Rough figures, taken from calculations and perturbed at random

Task: estimate the approximate HSE06 result for a defect pair of a Ti dopant on an Al site and a Zr dopant on an Al site (TiAl–ZrAl) in α-Al$_{2}$O$_{3}$ (#167).
Answer: E(1+/0) - E$_{VBM}$ 5.06 eV

Task: estimate the approximate HSE06 result for a defect pair of a N dopant on an O site and the Zn self-interstitial (N$_{O}$–Zn$_{i}$) in OZn.
Answer: E(2+/1+) - E$_{VBM}$ 0.15 eV

Q: What does approximate HSE06 give for a defect pair of a Mg dopant on a Si site and a Ti dopant on a Si site (MgSi–TiSi) in beta-N$_{4}$Si$_{3}$ (#176)?
A: The E(1−/2−) - E$_{VBM}$ is 0.87 eV.

Q: What does approximate HSE06 give for a defect pair of a Zn dopant on an In site and a Zn dopant on an In site (ZnIn–ZnIn) in bixbyite In$_{2}$O$_{3}$ (#206)?
A: The E(0/2−) - E$_{VBM}$ is 1.49 eV.

Q: What does approximate HSE06 give for a defect pair of a Ti dopant on a Hf site and a N interstitial (Ti$_{Hf}$–N$_{i}$) in monoclinic HfO$_{2}$ (#14) (remark: Ti_Hf–N_i(+5) may not be converged; Ti_Hf–N_i can rearrange into a lower defect)?
A: The E(5+/3+) - E$_{VBM}$ is 0.59 eV.

Q: What does approximate HSE06 give for Ti on Hf's site next to interstitial H in HfZrO4 (Pc) (an ordered alloy)?
A: The E(2+/1+) - E$_{VBM}$ is 0.63 eV.